Machine-learning estimates, not calculations

compound	symmetry	system	method	binding energy of the pair in charge state -1 [eV]
monoclinic HfO2	P21/c	one As atom in place of a host Hf atom paired with an extra O atom between lattice sites at nearest-neighbour distance	ML-estimated HSE06	1.02